Surrogate-model predictions

surrogate DFT-HSE06 predicts that O-site S next to Be-site Fe in bromellite (beryllium monoxide) has an association energy (Fe_Be^{1+} + S_O^{1+} -> (Fe_Be–S_O)^{2+}, energy released on pairing) of 0.49 eV. estimated DFT-HSE06 gives C on Ga's site next to F on N's site in wurtzite GaN (P63mc) an association energy (C_Ga^{1+} + F_N^{2+} -> (C_Ga–F_N)^{3+}, energy released on pairing) of 0.68 eV. surrogate DFT-HSE06 predicts that a C-site vacancy next to C-site Ag in 4H-carborundum (P63mc) has an association energy (Ag_C^{1-} + V_C^{2+} -> (Ag_C–V_C)^{1+}, energy released on pairing) of 3.48 eV. ML-predicted DFT-HSE06 gives a vanadium interstitial next to a N interstitial in 2H-tungsten(IV) selenide an association energy (neutral pair from neutral constituents, energy released on pairing) of 1.73 eV.